# Values estimated by a neural network for real and hypothetical materials (not calculations)

According to ML-r2SCAN+rVV10, CuPd (110) deposited on NaTaO3 (120) (orthorhombic perovskite structure) (remark: this method failed a lab check) has an interface separation energy of 0.82 J/m².

At the ML-r2SCAN with HSE06 band edges level, the zinc self-interstitial (Zn_i) in MgZn2S3 (No. 44) (in the growth environment that most promotes this defect) (remark: further charges may be stable) shows an energy of defect formation with the Fermi level at the gap centre of 1.92 eV.

According to ML-DFT-r2SCAN, amorphous In71As20Ti9 oxide (remark: a learned potential made the glass) has a low-frequency dielectric constant of 15.5.

At the ML-DFT-HSE06 level, Pb6TeS2 (Cmmm) shows a predicted band gap of 0.00 eV.

At the ML-r2SCAN+rVV10 level, amorphous FeBN (atomic ratio Fe:B:N = 46:49:5, mass density 2.156 g cm⁻³) (remark: a learned potential made the glass) shows a formation energy per atom (E_form) of 0.11 eV/atom.

At the ML-DFT-PBEsol level, FeCu2Ge (No. 63) shows an electron-phonon resistivity at 300 K of 23.5 μΩ-cm.

At the ML model of a learned potential level, amorphous AlAsSbTeSe (atomic ratio Al:As:Sb:Te:Se = 11:20:7:19:43) shows a density of 4.68 g cm⁻³.

According to ML-r2SCAN+rVV10, single-layer WSSe (S side down)/Al (110) has a rigid work of separation of 0.59 J/m².

At the ML-DFT-HSE06 level, the (101) C32H20Co2N2O8 surface (No. 12) (from the bulk band edges) shows an ionization energy of 6.03 eV.

At the ML-DFT-r2SCAN level, Ta5Ti4Cu (No. 123) shows a free-carrier plasma frequency of 4.07 eV.

According to ML-r2SCAN with HSE06 band edges, the Ge (111)–PdSb interface (remark: this method failed a lab check) has a φBn of 0.65 eV.

At the ML-DFT-r2SCAN level, the (11-1) Ba2LuRuO6 surface (No. 14) shows a γ_surf of 1.27 J/m².

At the ML-DFT-r2SCAN level, Sc8Pt4N11 (No. 12) shows a predicted band gap of 0.00 eV.

At the ML-DFT-r2SCAN level, Zr6PdTe2 (No. 189) shows a free-carrier plasma frequency of 2.99 eV.

According to ML-r2SCAN+rVV10, Rb2Tc2Ta3O10 (I4/mmm) has a predicted band gap of 0.00 eV.

According to an ML model of the study of a defect (r2SCAN, against HSE06's band edges), sodium replacing aluminum (NaAl) in AlN (No. 216) (remark: further charges may be stable) has a defect formation energy at mid-gap under the most favorable growth conditions of 4.74 eV.